Note: every value here is a machine-learned estimate of the named method's result; none was calculated or measured. Some random noise has been added.

What does estimated r2SCAN give for the segregation energy per atom (most stable interface position minus a position inside the semiconductor) of an extra F atom between lattice sites where LaSi2 meets SiGe(001) (remark: an idealized interface)? about -1.83 eV.
Checked the estimated r2SCAN interfacial segregation energy for a single Sn atom replacing Si at the interface between Pb and Si(111) (remark: an idealized interface) and got -0.5 eV.
Density functional theory with estimated r2SCAN puts the best-site segregation energy for an extra Al atom between lattice sites where amorphous Sc0.9Hf0.1O1.55 meets Si(001) (remark: an idealized interface; a learned potential made the glass) at -3.4 eV.
Estimated r2SCAN puts the dopant segregation energy (positive if the dopant prefers the semiconductor interior to every interface site) for a single Mo interstitial sitting between the Nb5Si3 film and the Ge(111) surface (remark: an idealized interface) at -2.9 eV.
